Calculated results with some random noise added

We ran approximate HSE06 hybrid DFT on a Si–Zr defect pair (Si_{La}–Zr_{La}) in hexagonal La₂O₃ (remark: the host may rearrange around Si_La–Zr_La(0)) and found that its transition level above valence band (+2/0) is 3.82 eV.

We ran approximate HSE06 hybrid DFT on an Al–W defect pair (Al_{Hf}–W_{Hf}) in monoclinic ordered Hf₀.₅Zr₀.₅O₂ in #7 (modeled as an ordered alloy) and found that its transition level above valence band (+2/+1) is 0.19 eV.

We ran approximate HSE06 hybrid DFT on a F–Ge defect pair (F_{C}–Ge_{Si}) in 4H-SiC and found that its transition level above valence band (0/-1) is 3.06 eV.

We ran approximate HSE06 hybrid DFT on B on Al's site next to interstitial N in wurtzite AlN in P63mc and found that its transition level above valence band (0/-1) is 3.1 eV.

When a C–F defect pair (C_{O}–Fᵢ) in bixbyite In₂O₃ in #206 is calculated with approximate HSE06 hybrid DFT (remark: C_O–F_i(+2) can rearrange into a lower defect; at or just beyond a band edge in HSE06), the transition level above valence band (+2/0) is 3.11 eV.